Surrogate-model predictions

t-ZrO$_2$(100) with a HoMg(100) overlayer was studied in estimated r2SCAN+rVV10 (remark: this method failed a lab check: work of separation), where its interfacial work of separation equals 2 J/m2.
Within estimated r2SCAN+rVV10, Fm-3m ZrN(100) on Pnma Ca2Sn(100) (remark: this method failed a lab check: work of separation) is found to have an interfacial work of separation of 1.06 J/m2.
Within estimated r2SCAN+rVV10, AlNbO$_4$(20-1) with a LaCuO$_3$(11-20) overlayer (remark: this method failed a lab check: work of separation) is found to have an interfacial work of separation of 0.89 J/m2.
Within estimated r2SCAN+rVV10, ScTaO$_4$(110) with a Mo$_3$Te$_4$(01-12) overlayer (remark: this method failed a lab check: work of separation) is found to have an interfacial work of separation of 0.55 J/m2.
Ir$_3$Si(110) with a HfIr$_3$(110) overlayer was studied in estimated r2SCAN+rVV10, where its interfacial work of separation equals 5.31 J/m2.
InP(110) with a TiSi$_2$(001) [Fddd] overlayer was studied in estimated r2SCAN+rVV10 (remark: this method failed a lab check: work of separation), where its interfacial work of separation equals 1.51 J/m2.
KLaTe$_2$(0001) with a Ca$_2$ZnN$_2$(001) overlayer was studied in estimated r2SCAN+rVV10, where its interfacial work of separation equals 0.29 J/m2.
MnS(100) with a TlF$_3$(101) overlayer was studied in estimated r2SCAN+rVV10, where its interfacial work of separation equals 1.62 J/m2.
Pm-3m MgAu(110) on F-43m YPtSb(100) was studied in estimated r2SCAN+rVV10 (remark: this method failed a lab check: work of separation), where its interfacial work of separation equals 1.65 J/m2.
Within estimated r2SCAN+rVV10, Nb(110) deposited on ZrO$_2$(110) (polar orthorhombic hafnia type) (remark: this method failed a lab check: a work of adhesion's change between two substrates) is found to have an interfacial work of separation of 2.14 J/m2.
AgScSe$_2$(10-12) with a TaSb$_2$(001) overlayer was studied in estimated r2SCAN+rVV10 (remark: this method failed a lab check: work of separation), where its interfacial work of separation equals 1.49 J/m2.
Within estimated r2SCAN+rVV10, Ccce AuSn4(001) on P63/mmc VP(10-10) is found to have an interfacial work of separation of 1.25 J/m2.
Within estimated r2SCAN+rVV10, TiSe(10-10) with a V$_3$Ge(100) overlayer is found to have an interfacial work of separation of 2.45 J/m2.
Within estimated r2SCAN+rVV10, Sr$_2$Nb$_2$O$_7$(010) with an AuBr(001) overlayer is found to have an interfacial work of separation of 0.23 J/m2.
NbIr(101) with a PtGe(001) overlayer was studied in estimated r2SCAN+rVV10, where its interfacial work of separation equals 3.03 J/m2.
Pm-3m TmIn3(100) on Pm-3m LaZn(111) was studied in estimated r2SCAN+rVV10, where its interfacial work of separation equals 2.13 J/m2.
Within estimated r2SCAN+rVV10, Im-3m Ta(100) on Pm-3m PdCu3(100) is found to have an interfacial work of separation of 3.98 J/m2.
Within estimated r2SCAN+rVV10, Hf(0001) on NbSi2(0001) (C40 structure) (remark: this method has passed no lab check, and failed one on pairs that react) is found to have an interfacial work of separation of 4.29 J/m2.
Within estimated r2SCAN+rVV10, Te(10-10) with a SiTe$_2$(01-11) overlayer (remark: this method failed a lab check: work of separation) is found to have an interfacial work of separation of 0.22 J/m2.
Within estimated r2SCAN+rVV10, P4/nmm ZrSiS(001) on I4/mcm W2B(101) is found to have an interfacial work of separation of 2.41 J/m2.
Ce(111) on Ta2C(01−12) (anti-CdI2 structure) was studied in estimated r2SCAN+rVV10 (remark: this method has passed no lab check, and failed one on pairs that react), where its interfacial work of separation equals 3.33 J/m2.
Within estimated r2SCAN+rVV10, NiS(11-20) with a Cr(100) overlayer is found to have an interfacial work of separation of 3.73 J/m2.
Li$_3$Sb(110) with a Nb$_2$GaC(10-10) overlayer was studied in estimated r2SCAN+rVV10 (remark: this method failed a lab check: work of separation), where its interfacial work of separation equals 1.18 J/m2.
Within estimated r2SCAN+rVV10, CuS(0001) with a CuAu$_3$(111) overlayer is found to have an interfacial work of separation of 1.52 J/m2.
Within estimated r2SCAN+rVV10, Sn(100) with a ScB$_2$(10-11) overlayer is found to have an interfacial work of separation of 1.83 J/m2.
Within estimated r2SCAN+rVV10, Ag$_2$BaSnS$_4$(010) with a TaAs(103) overlayer (remark: this method failed a lab check: work of separation) is found to have an interfacial work of separation of 0.79 J/m2.
Within estimated r2SCAN+rVV10, GaAs(110) with a MoP(10-10) overlayer (remark: this method failed a lab check: work of separation) is found to have an interfacial work of separation of 1.11 J/m2.
Cu(001) on TaN-ended TaN(10−11) (tungsten carbide structure) was studied in estimated r2SCAN+rVV10 (remark: this method has passed no lab check, and failed one on pairs that react), where its interfacial work of separation equals 2.83 J/m2.
Within estimated r2SCAN+rVV10, F-43m BeSe(100) on P-3m1 La2O3(01-11) is found to have an interfacial work of separation of 1.36 J/m2.
Ta$_4$N$_5$(001) with a Mo$_3$Ge(100) overlayer was studied in estimated r2SCAN+rVV10, where its interfacial work of separation equals 3.37 J/m2.
ZrS$_3$(001) with a CuAu(001) overlayer was studied in estimated r2SCAN+rVV10 (remark: this method failed a lab check: work of separation), where its interfacial work of separation equals 1.55 J/m2.
Within estimated r2SCAN+rVV10, SrF$_2$(111) with a PtSi(101) overlayer (remark: this method failed a lab check: work of separation) is found to have an interfacial work of separation of 0.56 J/m2.